Compound	Space group	Theory	Total infrared intensity [km/mol]
SrV2O(PO4)2	Pnma	ML-r2SCAN+U and HSE06	12216
Li3SI	R3	ML-r²SCAN	1603
Cu2 P1 S3	No. 9	ML-r²SCAN	1505
Mg5V3O12Br	P63/m	ML-r²SCAN	14640
O8 Sn1 Ti3	No. 10	ML-r²SCAN	22355
Li2ErInGa2Te6	I-4	ML-r²SCAN	2619
ZnMnIrO6	P-31c	ML-r2SCAN+U and HSE06	11231
BeF2	P42/mnm	ML-r²SCAN	1502